Machine-learning estimates, not calculations

{"compound": "m-HfO2", "system": "P occupying one O site with Br occupying one O site as its nearest neighbour", "method": "ML-predicted HSE06", "remark": "shallow levels aren't counted", "distance of the +2/0 level below the conduction band [eV]": 3.19}